crystal & space group & functional & F$_{vib}$(100 K) [meV atom⁻¹] \\
\hline
PdPt$_{3}$Si$_{4}$ & P2$_{1}$/m & ML-r²SCAN & 34.5 \\
pyrochlore Mn$_{2}$In$_{2}$O$_{7}$ & - & ML-r2SCAN+U & 68.9 \\
Ni2(NH3)4SO4 & P-421c & ML-r2SCAN+rVV10 & 207.0 \\
WCs$_{2}$O$_{4}$ & P3m1 & ML-r²SCAN & 43.6 \\
GaNa$_{3}$H$_{6}$ & P2$_{1}$/c & ML-r²SCAN & 115.7 \\
VYO$_{4}$ & I4$_{1}$/a & ML-r²SCAN & 71.6 \\
CaZr2O6 & P-31m & ML-r²SCAN & 60.0 \\
GaBa$_{4}$N & I$\bar{4}$2m & ML-r²SCAN & 6.8 \\